Compound; Symmetry; Theory; Result
hexagonal Ba4Nb2O9; P-6; ML-r2SCAN meta-GGA; hole effective mass 10.2 m_e
Cs2Ti3Pb6O16; I4/mmm; ML-r2SCAN+rVV10; hole effective mass 2.15 m_e
C6H13O3P; P4/mbm; ML-r2SCAN+rVV10, averaged at 300 K; average effective mass of holes 5.8 m_e
trigonal HoAgTeS; P3m1; ML-r2SCAN+rVV10; hole effective mass 0.56 m_e
monoclinic KAgHfSeS2; P21/m; ML-r2SCAN meta-GGA; hole effective mass 0.73 m_e
trigonal AgV2AsO8; P-3m1; ML-r2SCAN meta-GGA; hole effective mass 7.3 m_e
orthorhombic nickel tungstate (NiWO4); Imma; ML-r2SCAN+U; hole effective mass 2.56 m_e
BaYAgHg4Se5; Cmcm; ML-r2SCAN+rVV10; hole effective mass 0.56 m_e